Estimates, from a fitted model

For each compound: ML-estimated highest phonon frequency [cm⁻¹]; ML-estimated atomic volume [Å^3]; ML-estimated Debye temperature [K]; ML-estimated enthalpy of formation [eV/atom]
O6SmSr2Te, 732 14.45 430 -2.83
Al6PdS10, 503 20.3 370 -1.23
LiMoO4Rb, 934 17.79 250 -2.25
BSiO (P4/nmm), 1116 12.96 710 -1.44
Cs3GaSb2, 218 44.5 110 -0.55
S8P2Sn3, 589 24.3 200 -0.43
La2STe2, 230 31.1 220 -2.02
Ca3Co3Li3Nb4O19, 841 10.79 530 -2.62
CaFe2O8Si2, 1031 11.95 560 -2.66
Sm3Cr5S12, 384 18.52 360 -1.45
K1.92Na0.08MnSe2, 247 30.2 190 -1.26
I4Rb2Zn, 169 44.2 100 -1.34
CaMg0.1In0.9Ge, 258 24.7 250 -0.50
ClCuSn2, 218 24.5 200 -0.39
Mn3Sb2H24S6C12, 2667 12.28 240 -0.10
BaBeSe2, 530 25.0 250 -1.61
CuF6Ir, 604 12.46 220 -1.64
BaGaH6K, 1622 14.73 280 -0.33
B6Fe, 1033 7.15 1100 -0.19
C0.85N0.15, 1859 9.19 790 0.16
Cr0.94Bi0.06GaSe3, 323 23.7 230 -0.73
O12Pr6W (R-3, No. 148), 740 15.17 380 -3.47
Fe0.7Cr0.3Sb2, 267 20.6 290 -0.08
In0.95Sb0.05, 122 26.7 130 -0.04